{"compound": "hexagonal C(0001) on top of rock-salt TmS(100)", "method": "ML-r2SCAN+rVV10", "remark": "this method failed a lab check", "separation work [J/m^2]": 0.77}
{"compound": "NaLiV2Mo2O12(110) slab", "space_group": "P-4m2", "method": "ML-r2SCAN+rVV10", "surface energy [J/m^2]": 0.58}
{"compound": "tetragonal Cu2WS4(001) on top of monoclinic Nb2O5(111)", "method": "ML-r2SCAN+rVV10", "remark": "this method failed a lab check", "separation work [J/m^2]": 0.33}
{"compound": "orthorhombic ScGe2(021) on top of hexagonal Pt2Ge(10-10), lattice match 2", "method": "ML-r2SCAN+rVV10", "remark": "this method failed a lab check", "separation work [J/m^2]": 2.97}